Estimates, from a fitted model

# ML-estimated ionization energy [eV]; ML-estimated characteristic Debye temperature [K]
Cs3Er2Cl9: 7.55, 170
GdGa0.95Rh0.05O3: 6.53, 490
KAsN2: 5.05, 410
Ge2CN4: 7.49, 400
Si3SnP2.65: 5.20, 380
BaNiSeF: 4.20, 250
Sb2Se2.85S0.15: 5.27, 170
Zn1.1Sn0.9N2: 5.69, 460
Li2O3 (space group Fdd2): 5.30, 600
Rb2LiSb (space group Fm-3m): 2.72, 150
Zn1.5Sn0.5N2: 5.75, 460
fluorine (F): 11.58, 160
CuNCO: 6.33, 210
Ge0.87Sn0.13S: 5.46, 260